Output of a DFT surrogate for materials that may not exist.

At the ML-r2SCAN+rVV10 level, Pd(111) on a FeB-type ZrSi(111) substrate shows an interfacial distance of 1.3 angstrom.
At the ML-r2SCAN+rVV10 level, Mo(110) on a C-ended antiperovskite-type Ti$_{3}$AlC(111) substrate shows an interfacial distance of 1.3 angstrom.
At the ML-r2SCAN+rVV10 level, Rh(001) on Li-ended LiAlO2(101) (γ-LiAlO2 structure) shows an interfacial distance of 1.7 angstrom.
According to ML-r2SCAN+rVV10, Pb(001) on an orthorhombic perovskite-type CaTiO$_{3}$(100) substrate has an interfacial distance of 2.5 angstrom.
According to ML-r2SCAN+rVV10, Rh(111) on a CrB-type TaB(101) substrate has an interfacial distance of 1.7 angstrom.
At the ML-r2SCAN+rVV10 level, TiN(001) on a Zr-ended orthorhombic perovskite-type CaZrO$_{3}$(010) substrate shows an interfacial distance of 2.0 angstrom.
At the ML-r2SCAN+rVV10 level, In(101) on a Ti-ended Mn5Si3-type Ti$_{5}$Si$_{3}$(10$\bar{1}$1) substrate shows an interfacial distance of 1.7 angstrom.
At the ML-r2SCAN+rVV10 level, Ni(001) on V2C(110) (ζ-Fe2N structure) shows an interfacial distance of 1.5 angstrom.
At the ML-r2SCAN+rVV10 level, Pt$_{3}$Sn(111) on a CrB-type TaB(111) substrate shows an interfacial distance of 1.9 angstrom.
At the ML-r2SCAN+rVV10 level, Pb(111) on a cubic perovskite-type SrMoO$_{3}$(110) substrate shows an interfacial distance of 2.4 angstrom.
At the ML-r2SCAN+rVV10 level, CoAl(110) on a delafossite-type PdCoO$_{2}$(01$\bar{1}$2) substrate shows an interfacial distance of 1.6 angstrom.
At the ML-r2SCAN+rVV10 level, Pt(111) on a ζ-Fe2N-type W$_{2}$C(101) substrate shows an interfacial distance of 1.9 angstrom.
According to ML-r2SCAN+rVV10, CuAu(101) on a rhombohedral perovskite-type LaAlO$_{3}$(10$\bar{1}$4) substrate has an interfacial distance of 2.0 angstrom.
At the ML-r2SCAN+rVV10 level, Pt$_{3}$Sn(111) on a ruthenium diboride-type OsB$_{2}$(110) substrate shows an interfacial distance of 1.9 angstrom.
According to ML-r2SCAN+rVV10, Ga(010) on an orthorhombic perovskite-type LaScO$_{3}$(010) substrate has an interfacial distance of 1.7 angstrom.
According to ML-r2SCAN+rVV10, Pd(111) on a N-ended ε-Fe2N-type Ta$_{2}$N(11$\bar{2}$1) substrate has an interfacial distance of 1.5 angstrom.
At the ML-r2SCAN+rVV10 level, CuZn(110) on a SiO$_{2}$(100) (rutile type) substrate shows an interfacial distance of 2.9 angstrom.
At the ML-r2SCAN+rVV10 level, Co(0001) on Mo-ended Mo2B(001) (CuAl2 structure) shows an interfacial distance of 2.1 angstrom.
At the ML-r2SCAN+rVV10 level, Pb(111) on a FeB-type HfSi(210) substrate shows an interfacial distance of 2.3 angstrom.
According to ML-r2SCAN+rVV10, NiAl(110) on a rutile-type RuO$_{2}$(100) substrate has an interfacial distance of 1.1 angstrom.
At the ML-r2SCAN+rVV10 level, V(110) on a rutile-type OsO$_{2}$(101) substrate shows an interfacial distance of 1.2 angstrom.
At the ML-r2SCAN+rVV10 level, Pb(001) on an antifluorite-type Na$_{2}$O(110) substrate shows an interfacial distance of 2.6 angstrom.
At the ML-r2SCAN+rVV10 level, TiN(001) on a Si$_{3}$N$_{4}$(0001) (α-silicon nitride type) substrate shows an interfacial distance of 2.0 angstrom.
According to ML-r2SCAN+rVV10, K(110) on Sr-ended SrHfO3(101) (orthorhombic perovskite structure) has an interfacial distance of 2.8 angstrom.